Neural-network predictions for known or invented materials (not calculations)

[ML-r2SCAN+SOC] CsKHgO2 in I4mm: valence spin splitting = 0.11 meV
[ML-r2SCAN+SOC] BaAg2SnS4 in P3121: valence spin splitting = 0.05 meV
[ML-r2SCAN+SOC] ordered Li0.5K1.5AgAs in Pm: valence spin splitting = 0.45 meV
[ML-r2SCAN+SOC] Sr7H12F2 in P-6: valence spin splitting = 0.17 meV
[ML-r2SCAN+SOC] BaScO2F in P4/mmm: valence spin splitting = 0.00 meV
[ML-r2SCAN+SOC] C7H20ClO2PSi2 in P-1: valence spin splitting = 0.00 meV
[ML-r2SCAN+SOC] SrSi2O5 in C2/c: valence spin splitting = 0.00 meV
[ML-r2SCAN+SOC] Au3VTe4 in P-43m: valence spin splitting = 1.39 meV
[ML-r2SCAN+SOC] RaBOF3 in P21/c: valence spin splitting = 0.00 meV
[ML-r2SCAN+SOC] B9H14ClN in P21: valence spin splitting = 0.01 meV
[ML-r2SCAN+SOC] Cs3(SO4)F in I4/mcm: valence spin splitting = 0.00 meV
[ML-r2SCAN+SOC] Sr2TeS in P63/mmc: valence spin splitting = 0.00 meV